Approximate values: calculated results with some random noise added.

System: Li on Ga's site next to N on O's site in beta-Ga2O3 (C2/m) (remark: Li_Ga–N_O(+5) has rearranged away from the named sites; the host may rearrange around Li_Ga–N_O(+5); Li_Ga–N_O(+5) may not be converged); functional: approximate DFT (r2SCAN); charge-state transition level (+5/+3) referenced to the VBM: -0.09 eV.
Modelling S on O's site next to interstitial Cu in monoclinic HfO2 (P21/c) (remark: the host may rearrange around S_O–Cu_i(+8); S_O–Cu_i(+8) may not be converged; S_O–Cu_i(+7) may not be converged; the host may rearrange around S_O–Cu_i(+7); a level of S_O–Cu_i may be missing) with approximate PBE0, one finds that the charge-state transition level (+8/+7) referenced to the VBM is about 1.36 eV.
When a defect pair of a substitutional Sr impurity at the Hf site and a substitutional W impurity at the Hf site in monoclinic HfZrO4 (HZO) (Pc, no. 7, compositionally ordered alloy) (remark: the host may rearrange around Sr_Hf–W_Hf(+3); the host may rearrange around Sr_Hf–W_Hf(+2)) is treated with approximate DFT (r2SCAN), the charge-state transition level (+3/+2) referenced to the VBM is -0.58 eV.
The table lists the approximate DFT (r2SCAN) charge-state transition level (-2/-3) referenced to the VBM for B on Si's site next to a vacancy of Si in 4H-SiC (P63mc) (remark: B_Si–v_Si can rearrange into a lower defect) as about 1.92 eV.
Within the approximate PBE0 approximation, the charge-state transition level (+5/+4) referenced to the VBM for C on O's site next to Ta on Hf's site in monoclinic HfO2 (P21/c) (remark: the host may rearrange around C_O–Ta_Hf(+5); C_O–Ta_Hf(+5) may not be converged) takes the value about 2.45 eV.
